Machine-learning estimates, not calculations

Crystal	Symmetry	System	Method	Result
diamond cubic Si	Fd-3m	interstitial copper beside iodine substituting for silicon	estimated HSE06	Fermi-level-dependent binding energy at the conduction band's bottom 0.91 eV
rutile SnO2	-	C on O's site next to Sb on Sn's site	estimated HSE06	binding energy (positive if they attract) (C_O(-1) + Sb_Sn(+1) → C_O–Sb_Sn(0)) 0.91 eV
monoclinic HfO2	-	complex of substitutional Ni on the Hf site and the Cu interstitial at nearest-neighbour separation	estimated HSE06	pair binding energy (Ni_Hf(-2) + Cu_i(0) → Ni_Hf–Cu_i(-2)) 1.57 eV
α-quartz SiO2	-	nearest-neighbour configuration of the Zr_Si substitutional defect and Ba substituting for Si	ML-predicted HSE06	binding energy for E_F pinned at mid-gap 0.23 eV
bulk 2H-MoS2	-	single N interstitial next to the Li_i defect	ML-HSE06	equilibrium binding energy at the conduction band's bottom 1.07 eV
w-AlN	-	Lu_Al-Nb_Al complex	surrogate HSE06	binding energy of the neutral pair 0.33 eV
hafnon, HfSiO4	-	Ga_Hf substitutional defect directly beside the Ga_Hf substitutional defect	ML-predicted HSE06	complex binding energy for total charge -4 -0.62 eV
m-ZrO2	-	complex of a Sr_Zr substitution and interstitial Na	ML-estimated HSE06	binding energy when E_F lies at the host's own trapped hole's level 0 eV